Estimated by a model fitted to DFT

ML-HSE06 predicts that the Lu-on-Hf substitution directly beside Sr on the Zr sublattice in Hf0.5Zr0.5O2 in hafnia's polar orthorhombic form, with Hf and Zr in alternate (001) planes (remark: shallow levels aren't counted) has a +2/+1 level, VBM-referenced of 0.43 eV. ML-estimated HSE06 gives one Ti atom in place of a host Hf atom as a nearest neighbour of an extra Cu atom between lattice sites in monoclinic HfO2 (P21/c) (remark: shallow levels aren't counted) a (-1/-2) level measured from the valence band maximum of 5.28 eV. ML-estimated HSE06 predicts that one Fe atom in place of a host Al atom immediately neighbouring the Co interstitial in α-Al2O3 (remark: shallow levels aren't counted) has a E(0/-1) − E_VBM of 6.63 eV.